Machine-learning estimates, not calculations

Calculations on Nb on Y's site next to interstitial Be in cubic Y2O3 [Ia-3] with ML-predicted HSE06 (remark: shallow levels aren't counted) yield a trap depth E_c − E_t (4+/3+) of 2.72 eV. Calculations on Si on O's site next to a vacancy of Sn in rutile SnO2 [P42/mnm] with ML-HSE06 (remark: shallow levels aren't counted) yield a trap depth E_c − E_t (5+/4+) of 2.15 eV.